Learned estimates of DFT results (not calculations).

ML-r2SCAN+rVV10 run on Ca₂SiO₄(100) on top of Ag₂O₃(010) (remark: this method failed a lab check) finished: work of separation = 1.5 J/m²
ML-r2SCAN+rVV10 run on SnO₂(101) on top of Bi₂O₂Te(112) (remark: this method failed a lab check) finished: work of separation = 1.0 J/m²
ML-r2SCAN+rVV10 run on Im-3m Nb(100) on Pm-3m BaSnO3(110) (remark: this method failed a lab check) finished: work of separation = 3.2 J/m²
ML-r2SCAN+rVV10 run on Pm-3n V3Sb(111) on I4/mmm Sr2ZrO4(001) (remark: this method failed a lab check) finished: work of separation = 1.9 J/m²
ML-r2SCAN+rVV10 run on Ba₂ZrO₄(001) on top of TiW(100) [bcc (100)], fit 3 (remark: this method failed a lab check) finished: work of separation = 1.6 J/m²
ML-r2SCAN+rVV10 run on P63/mmc Ru(10-10) on Pnma YAlO3(110), fit 3 (remark: this method failed a lab check) finished: work of separation = 1.7 J/m²
ML-r2SCAN+rVV10 run on P63/mmc BaAgP(10-10) on P63/mmc Co(0001) (remark: this method failed a lab check) finished: work of separation = 1.9 J/m²
ML-r2SCAN+rVV10 run on Se(101̄0) on top of LuNbO₄(221̄) (remark: this method failed a lab check) finished: work of separation = 0.4 J/m²
ML-r2SCAN+rVV10 run on P21/c Ba2Bi2O5(100) on P63/mmc LaSeF(10-10) (remark: this method failed a lab check) finished: work of separation = 0.7 J/m²
ML-r2SCAN+rVV10 run on CaZn₂As₂(0001) on top of cubic CdS(110) (remark: this method failed a lab check) finished: work of separation = 0.7 J/m²
ML-r2SCAN+rVV10 run on ZrB₂(101̄1) on top of Bi₂Se₃(0001) (remark: this method failed a lab check) finished: work of separation = 1.1 J/m²
ML-r2SCAN+rVV10 run on LuNiSb(110) on top of SnS₂(0001) (remark: this method failed a lab check) finished: work of separation = 1.4 J/m²